Surrogate-model predictions for possibly hypothetical materials:

Formula	Symmetry	Theory	Result
niobium iron antimonide (100) (F$\bar{4}$3m)/lanthanum borate (100) (Pnma)	-	ML-r2SCAN+rVV10	shortest nearest-neighbour distance across the interface 1.97 Å
Y$_{2}$ZrPt$_{3}$	Cmmm	ML-r²SCAN	spectral reflectance R(λ) at 650 nm 57.0 %
TiVFe$_{4}$Si$_{2}$	R3m	ML-r²SCAN	D$_{calc}$ 7.06 g/cm³
MgNiGe	I4/mmm	ML-r²SCAN	Re(ε) at 633 nm -4.2